Properties predicted by machine learning for possibly hypothetical materials

[an ML model of a dielectric-dependent hybrid + SOC] interface of β-(AlxGa1−x)2O3 (x = 0.375) with β-Lu2O3 on a (010) β-Al0.25Ga1.75O3 substrate (remark: this method failed a lab check): valence-band offset (β-Al0.75Ga1.25O3 minus β-Lu2O3) = -0.54 eV
[ML-DFT-r2SCAN] BaZn(CO3)F2 (Pbcm) (remark: without LO-TO splitting): top zone-centre optical mode = 1525 1/cm
[ML-HSE06 + SOC] interface of GaSb with In0.8125Ga0.1875P0.75Sb0.25 on a (110) GaSb substrate (remark: this method failed a lab check): valence-band offset (GaSb minus In0.8125Ga0.1875P0.75Sb0.25) = 0.49 eV
[ML-DFT-r2SCAN] Sb3Hf on amorphous Al2O3 (remark: a learned potential made the glass; this method failed a lab check): EWF = 4.48 eV